Machine-learning estimates for known or invented materials (not first-principles results):

With ML-r²SCAN, we obtain for the (012) face of Be2Ge2SbAs3 (C2) a surface energy of 0.88 J/m2.
With ML-r²SCAN+rVV10, we obtain for the (010) surface of LiC2N3 (Pnma) a surface energy of 0.26 J/m2.
Calculations on the (001) face of zirconium cobalt boride (Zr2Co5B4) (Fmmm) with ML-r²SCAN yield a surface energy of 2.76 J/m2.
Calculations on the (201) face of AsF6P (P212121) with ML-r²SCAN+rVV10 yield a surface energy of 0.13 J/m2.
With ML-r²SCAN, we obtain for the (21-30) surface of Zr35SnPt21Au2 (P63/mcm) a surface energy of 1.90 J/m2.
With ML-r²SCAN, we obtain for the (102) surface of CaMg8Ni15Cd8S32 (I-4) a surface energy of 0.67 J/m2.
Calculations on the (001) face of CuLi2P2O7 (C2/c) with ML-r²SCAN yield a surface energy of 0.51 J/m2.
Calculations on the (010) face of palladium silver aluminum phosphide (Pd4AgAlP2) (Ibam) with ML-r²SCAN yield a surface energy of 0.94 J/m2.
Calculations on the (111) face of Cu2Cs2TeS (Pmmn) with ML-r²SCAN+D4 yield a surface energy of 0.25 J/m2.
With ML-r²SCAN, we obtain for the (100) face of intermetallic LaLu2Th3Ir12 (Fd-3m) a surface energy of 1.97 J/m2.
With ML-r²SCAN, we obtain for the (101) face of tantalum niobium carbide (TaNbC2) (P4/mmm) a surface energy of 2.33 J/m2.
With ML-r²SCAN+rVV10, we obtain for the (20-21) face of cobalt indium telluride (CoIn2Te4) (P-3m1) a surface energy of 0.40 J/m2.